Estimates from a network trained on simulations for real and hypothetical materials (not calculations)

ML-r²SCAN with HSE06 band edges gives PdGa₅/InAs(100) (remark: this method failed a lab check) an electron barrier of -0.35 eV. ML-HSE06 + spin-orbit coupling gives the AlPSb (12.5% Sb)–InAlAs (25% In) heterointerface, (110) orientation, at the in-plane lattice constant of GaAs (remark: this method failed a lab check) a hole barrier from the first layer into the second of -0.25 eV.